ML estimates for possibly hypothetical materials (not first-principles results).

With ML-r²SCAN+rVV10, we obtain for Cu3Au(111) on top of B-terminated aluminium diboride-type scandium diboride (0001) (remark: this method failed a lab check) a work of separation of 3.75 J/m². Calculations on thallium(0001) on top of caesium chloride-type ruthenium monosilicide (110) with ML-r²SCAN+rVV10 (remark: this method failed a lab check) yield a work of separation of 1.44 J/m². Calculations on titanium aluminide (101) on top of thortveitite-type yttrium disilicate (110) with ML-r²SCAN+rVV10 (remark: this method failed a lab check) yield a work of separation of 1.25 J/m². With ML-r²SCAN+rVV10, we obtain for potassium(110) on top of orthorhombic perovskite-type sodium tantalate (001) (remark: this method failed a lab check) a work of separation of 0.67 J/m². Calculations on copper(111) on top of C-terminated tungsten carbide-type molybdenum monocarbide (0001) with ML-r²SCAN+rVV10 (remark: this method failed a lab check) yield a work of separation of 4.56 J/m². Calculations on CuAu(101) on top of wurtzite-type gallium nitride (10−10) with ML-r²SCAN+rVV10 (remark: this method failed a lab check) yield a work of separation of 1.73 J/m². With ML-r²SCAN+rVV10, we obtain for iron(110) on top of Ti-terminated Mn5Si3-type pentatitanium trisilicide (10−11) (remark: this method failed a lab check) a work of separation of 3.89 J/m². With ML-r²SCAN+rVV10, we obtain for sodium(110) on top of orthorhombic perovskite-type calcium titanate (100) (remark: this method failed a lab check) a work of separation of 0.86 J/m². Calculations on potassium(110) on top of TiO2-terminated cubic perovskite-type strontium titanate (001) with ML-r²SCAN+rVV10 (remark: this method failed a lab check) yield a work of separation of 1.11 J/m². With ML-r²SCAN+rVV10, we obtain for W(110) on ZnTiO3(10−14) (ilmenite structure) (remark: this method failed a lab check) a work of separation of 2.08 J/m². With ML-r²SCAN+rVV10, we obtain for thallium(0001) on top of rhombohedral perovskite-type lanthanum aluminate (11−20) (remark: this method failed a lab check) a work of separation of 0.54 J/m². Calculations on sodium(110) on top of rutile-type magnesium fluoride (101) with ML-r²SCAN+rVV10 (remark: this method failed a lab check) yield a work of separation of 0.39 J/m². With ML-r²SCAN+rVV10, we obtain for antimony(0001) on top of rutile-type iridium oxide (110) (remark: this method failed a lab check) a work of separation of 1.68 J/m². Calculations on bismuth(0001) on top of SrO-terminated cubic perovskite-type strontium titanate (001) with ML-r²SCAN+rVV10 (remark: this method failed a lab check) yield a work of separation of 0.34 J/m². Calculations on magnesium(0001) on top of MnP-type iridium monosilicide (010) with ML-r²SCAN+rVV10 (remark: this method failed a lab check) yield a work of separation of 2.77 J/m². Calculations on Al(111) on ZnTiO3(0001) (ilmenite structure) with ML-r²SCAN+rVV10 (remark: this method failed a lab check) yield a work of separation of 1.18 J/m². With ML-r²SCAN+rVV10, we obtain for platinum(001) on top of Zr-terminated aluminium diboride-type zirconium diboride (0001) (remark: this method failed a lab check) a work of separation of 6.20 J/m². With ML-r²SCAN+rVV10, we obtain for molybdenum(110) on top of B-terminated aluminium diboride-type aluminum diboride (10−14) (remark: this method failed a lab check) a work of separation of 4.21 J/m². With ML-r²SCAN+rVV10, we obtain for thallium(0001) on top of scheelite-type barium tungstate (001) (remark: this method failed a lab check) a work of separation of 0.35 J/m². Calculations on titanium aluminide (101) on top of rutile-type tin dioxide (101) with ML-r²SCAN+rVV10 (remark: this method failed a lab check) yield a work of separation of 4.11 J/m². With ML-r²SCAN+rVV10, we obtain for V(110) on TaSi2(11−21) (C40 structure) (remark: this method failed a lab check) a work of separation of 4.69 J/m². Calculations on iron(110) on top of Al-terminated 211 MAX-type Ta2AlC(0001) with ML-r²SCAN+rVV10 (remark: this method failed a lab check) yield a work of separation of 4.11 J/m². Calculations on AgMg(110) on top of Sr-terminated orthorhombic perovskite-type strontium hafnate (101) with ML-r²SCAN+rVV10 (remark: this method failed a lab check) yield a work of separation of 0.95 J/m². Calculations on Pd(111) on Hf-ended SrHfO3(101) (orthorhombic perovskite structure) with ML-r²SCAN+rVV10 (remark: this method failed a lab check) yield a work of separation of 1.49 J/m². With ML-r²SCAN+rVV10, we obtain for iron(110) on top of B-terminated aluminium diboride-type tantalum diboride (0001) (remark: this method failed a lab check) a work of separation of 4.56 J/m². Calculations on tungsten(110) on top of β-NaFeO2-type lithium gallate (010) with ML-r²SCAN+rVV10 (remark: this method failed a lab check) yield a work of separation of 2.16 J/m². Calculations on antimony(0001) on top of Nb-terminated 211 MAX-type Nb2AlC(0001) with ML-r²SCAN+rVV10 (remark: this method failed a lab check) yield a work of separation of 2.14 J/m². Calculations on palladium(001) on top of γ-LiAlO2-type lithium aluminate (100) with ML-r²SCAN+rVV10 (remark: this method failed a lab check) yield a work of separation of 0.77 J/m². Calculations on tungsten(110) on top of germanium dioxide (0001) (quartz type) with ML-r²SCAN+rVV10 (remark: this method failed a lab check) yield a work of separation of 1.32 J/m². With ML-r²SCAN+rVV10, we obtain for CuAu(101) on top of rock salt-type vanadium nitride (110) (remark: this method failed a lab check) a work of separation of 2.44 J/m². Calculations on platinum(111) on top of ruthenium diboride-type osmium diboride (210) with ML-r²SCAN+rVV10 (remark: this method failed a lab check) yield a work of separation of 3.74 J/m². With ML-r²SCAN+rVV10, we obtain for strontium(001) on top of orthorhombic perovskite-type calcium titanate (001) (remark: this method failed a lab check) a work of separation of 1.33 J/m².